Estimates for ideal, clean interfaces

{"formula": "P63/mmc TaS2(0001) on P-43n Ag3PO4(110)", "xc": "ML-r2SCAN+rVV10", "remark": "this method failed a lab check: work of separation", "work of separation [J/m2]": 0.7}
{"formula": "P4/mmm FeNi(001) on I41/amd HfSiO4(101)", "xc": "ML-r2SCAN+rVV10", "remark": "this method failed a lab check: work of separation", "work of separation [J/m2]": 1.62}
{"formula": "MgGeP2 (001) [I-42d]/MgB4 (101) [Pnma] interface", "xc": "ML-r2SCAN+rVV10", "work of separation [J/m2]": 2.11}
{"formula": "Pm-3m LuPd(110) on P-3m1 SrZn2P2(10-11)", "xc": "ML-r2SCAN+rVV10", "remark": "this method failed a lab check: work of separation", "work of separation [J/m2]": 1.33}
{"formula": "TiB2 (10-11) [P6/mmm]/PdTe (10-10) [P63/mmc] interface", "xc": "ML-r2SCAN+rVV10", "work of separation [J/m2]": 1.69}
{"formula": "AgMg (110) on a Nb2O5 (100) substrate", "xc": "ML-r2SCAN+rVV10", "remark": "this method failed a lab check: a work of adhesion's change between two substrates", "work of separation [J/m2]": 1.35}
{"formula": "TiH2 (101) [I4/mmm]/TaB (010) [Cmcm] interface", "xc": "ML-r2SCAN+rVV10", "work of separation [J/m2]": 3.71}
{"formula": "AlInN2 (010) [Pmc21] [wurtzite (10-10)]/Sr3Ti2O7 (001) [I4/mmm] interface", "xc": "ML-r2SCAN+rVV10", "work of separation [J/m2]": 1.01}
{"formula": "InTe (111) [Fm-3m]/UO2F2 (0001) [R-3m] interface", "xc": "ML-r2SCAN+rVV10", "remark": "this method failed a lab check: work of separation", "work of separation [J/m2]": 0.59}
{"formula": "Mg (0001) [P63/mmc]/FePt (101) [P4/mmm] interface", "xc": "ML-r2SCAN+rVV10", "work of separation [J/m2]": 2.8}
{"formula": "RuO2 (110) [P42/mnm]/RuSb2 (010) [Pnnm] interface", "xc": "ML-r2SCAN+rVV10", "remark": "this method failed a lab check: work of separation", "work of separation [J/m2]": 1.55}
{"formula": "Fm-3m NbC(100) on Cmcm TiSi2(021)", "xc": "ML-r2SCAN+rVV10", "work of separation [J/m2]": 1.73}
{"formula": "NbN (10-11) [P-6m2]/AuSn (0001) [P63/mmc] interface", "xc": "ML-r2SCAN+rVV10", "work of separation [J/m2]": 2.8}
{"formula": "Pbcn Mo2C(101) on Fm-3m Mg2Si(110)", "xc": "ML-r2SCAN+rVV10", "remark": "this method failed a lab check: work of separation", "work of separation [J/m2]": 2.65}
{"formula": "Ga (001) [Cmce]/NiSi2 (111) [Fm-3m] interface", "xc": "ML-r2SCAN+rVV10", "work of separation [J/m2]": 1.53}
{"formula": "Na (110) [Im-3m]/NaTmS2 (0001) [R-3m] interface", "xc": "ML-r2SCAN+rVV10", "remark": "this method failed a lab check: work of separation", "work of separation [J/m2]": 0.64}
{"formula": "PtSn (10-10) [P63/mmc]/ZrAl3 (001) [I4/mmm] interface", "xc": "ML-r2SCAN+rVV10", "work of separation [J/m2]": 2.06}
{"formula": "SrSn2As2 (0001) [R-3m]/Si (111) [Fd-3m] interface", "xc": "ML-r2SCAN+rVV10", "remark": "this method failed a lab check: work of separation", "work of separation [J/m2]": 1.29}
{"formula": "C2/c CaGa4O7(20-1) on P-3m1 BaMg2As2(0001)", "xc": "ML-r2SCAN+rVV10", "work of separation [J/m2]": 2.11}
{"formula": "LaCu2 (10-11) [P6/mmm]/ZnO (10-10) [P63mc] interface", "xc": "ML-r2SCAN+rVV10", "remark": "this method failed a lab check: work of separation", "work of separation [J/m2]": 2.42}
{"formula": "TiSb2 (112) [I4/mcm]/Ta3AlC2 (0001) [P63/mmc] interface", "xc": "ML-r2SCAN+rVV10", "work of separation [J/m2]": 3.53}
{"formula": "Ta3S2 (010) [Aem2]/NdPt2 (110) [Fd-3m] interface", "xc": "ML-r2SCAN+rVV10", "work of separation [J/m2]": 1.6}
{"formula": "P4132 Mo3Al2C(110) on P3121 BiPO4(10-10)", "xc": "ML-r2SCAN+rVV10", "remark": "this method failed a lab check: work of separation", "work of separation [J/m2]": 1.86}
{"formula": "Nb2GaC (0001) [P63/mmc]/Zr5Al3C (0001) [P63/mcm] interface", "xc": "ML-r2SCAN+rVV10", "work of separation [J/m2]": 4.25}
{"formula": "MoP (10-11) [P-6m2]/Sb (0001) [R-3m] interface", "xc": "ML-r2SCAN+rVV10", "work of separation [J/m2]": 1.54}
{"formula": "Ni3Sn4 (001) [C2/m]/PdTe2 (0001) [P-3m1] interface", "xc": "ML-r2SCAN+rVV10", "work of separation [J/m2]": 1.22}
{"formula": "Cmc21 Bi2GeO5(110) on P-43m Cu3NbSe4(110)", "xc": "ML-r2SCAN+rVV10", "work of separation [J/m2]": 0.94}
{"formula": "TaB2 (10-11) [P6/mmm]/WC (10-10) [P-6m2] interface", "xc": "ML-r2SCAN+rVV10", "work of separation [J/m2]": 3.62}
{"formula": "TaN (100) [Fm-3m]/In2Si2O7 (010) [C2/m] interface", "xc": "ML-r2SCAN+rVV10", "remark": "this method failed a lab check: work of separation", "work of separation [J/m2]": 2.56}
{"formula": "CsHgF3 (100) [Pm-3m]/LaBO3 (101) [Pnma] interface", "xc": "ML-r2SCAN+rVV10", "work of separation [J/m2]": 1.07}
{"formula": "PtCoO2 (0001) [R-3m]/ScB12 (110) [Fm-3m] interface", "xc": "ML-r2SCAN+rVV10", "work of separation [J/m2]": 5.52}
{"formula": "P4/mmm CoPt(100) on P2/c ScTaO4(110)", "xc": "ML-r2SCAN+rVV10", "remark": "this method failed a lab check: work of separation", "work of separation [J/m2]": 1.6}